Learned estimates of DFT results for possibly hypothetical materials (not first-principles results):

## Gd2NiP2 (P63/mmc)
ML-r²SCAN results
P-wave velocity VP: 5.04 km/s

## BaSrSiO4 (I4/mmm)
ML-r2SCAN shifted to the HSE06 gap results
no(589 nm): 1.84

## TeO3(11-20) (R-3c) grown on CoCr2O4(110) (Fd-3m)
ML-r2SCAN+rVV10 results
interface dipole potential: 2.81 eV

## O3SiZn (Cm, No. 8), 300 K
ML-r²SCAN results
lattice thermal conductivity κL for 100 nm grains: 3.42 W/m·K

## In0.1875Al0.125Ga0.6875As/AlAs on ZnSe0.75Te0.25(110)
ML-HSE06+SOC results
estimated band gap Eg of In0.1875Al0.125Ga0.6875As: 1.09 eV

## C4CaGe4 (I4/m, No. 87)
ML-r²SCAN results
square root of the mean-square Fermi velocity: 6.04 ×10⁵ m/s

## Ba6PRh (R-3, No. 148)
ML-r²SCAN results
VLT (10 nm film): 46.6 %

## F45FeLi14Sn7 (P4_2/mnm, No. 136)
ML-r2SCAN+U results
electron effective mass in the ab plane: 32 m_e